Estimates, from a fitted model

For each compound: ML-estimated volume per atom [Å³/atom]; ML-estimated enthalpy of formation ΔH_f [eV per atom]; ML-estimated volume modulus [GPa]
Yb4Zr3O12: 12.50 -3.79 175
Sr₂CoNiPO₃: 15.00 -2.05 91
C₆Se₅I₂O₂: 22.9 0.12 10.2
Ba₅Dy₂ZrFe₂O₁₃: 15.30 -3.11 124
KY(TeO₄)₂: 14.00 -1.94 84
HoVGa4: 17.30 -0.44 99
Ca₂Mg₂As₂S: 23.0 -1.36 52
Na₃GaSe₃: 25.5 -1.16 24.0